Estimated by a model fitted to DFT

ML-HSE06 hybrid DFT gives a nearest-neighbor Al(Zr)–In(Zr) pair in monoclinic zirconium oxide (P21/c) (remark: shallow levels aren't counted) a transition level above valence band (0/-2) of 1.51 eV.